Properties predicted by machine learning for real and hypothetical materials (not calculations).

ML-r2SCAN gives amorphous Sb63Mg37 oxynitride with 58% N (remark: a learned potential made the glass) a static dielectric constant of 18.7. ML-r2SCAN predicts that Ge$_{23}$Ta$_{24}$Te$_{53}$ glass (remark: a learned potential made the glass) has a static dielectric constant of 21.0. ML-r2SCAN predicts that Zr$_{0.4}$Te$_{0.3}$Hf$_{0.2}$Y$_{0.1}$O$_{1.95}$ glass (remark: a learned potential made the glass) has a static dielectric constant of 19.0. ML-r2SCAN predicts that Hf$_{0.89}$Si$_{0.11}$O$_{x}$N$_{y}$ glass (N/(N+O) = 0.37) (remark: a learned potential made the glass) has a static dielectric constant of 21.4. ML-r2SCAN predicts that Si$_{0.62}$B$_{0.22}$La$_{0.16}$O$_{x}$N$_{y}$ glass (N/(N+O) = 0.58) (remark: a learned potential made the glass) has a static dielectric constant of 9.7. ML-r2SCAN gives Sn$_{0.78}$Zr$_{0.12}$In$_{0.1}$O$_{1.95}$ glass (remark: a learned potential made the glass) a static dielectric constant of 15.5. ML-r2SCAN predicts that Si$_{0.58}$K$_{0.2}$P$_{0.15}$Mg$_{0.07}$O$_{1.705}$ glass (remark: a learned potential made the glass) has a static dielectric constant of 5.13. ML-r2SCAN gives Ca$_{0.89}$La$_{0.11}$O$_{1.055}$ glass (remark: a learned potential made the glass) a static dielectric constant of 15.1. ML-r2SCAN predicts that Si$_{0.65}$Ta$_{0.23}$Al$_{0.12}$O$_{2.055}$ glass (remark: a learned potential made the glass) has a static dielectric constant of 5.85. ML-r2SCAN predicts that Zn$_{0.26}$In$_{0.26}$Zr$_{0.25}$Sn$_{0.23}$O$_{1.61}$ glass (remark: a learned potential made the glass) has a static dielectric constant of 17.2. ML-r2SCAN gives amorphous As25Sb22Se28Te25 (remark: a learned potential made the glass) a static dielectric constant of 26.0. ML-r2SCAN gives (SiO2)0.67(Al2O3)0.119(TiO2)0.193(B2O3)0.017 glass (remark: a learned potential made the glass) a static dielectric constant of 5.69.